Calculated results with some random noise added

orthorhombic hafnium oxide (HfO₂) [Pca2₁, No. 29], Y_{Hf}-C_{O} associate; approximate HSE06 (remark: the host may rearrange around C_O–Y_Hf(+3); the host may rearrange around C_O(+4)); binding energy Eb ((C_{O}-Y_{Hf})³⁺ from C_{O}⁴⁺ + Y_{Hf}⁻, energy released on pairing) 1.14 eV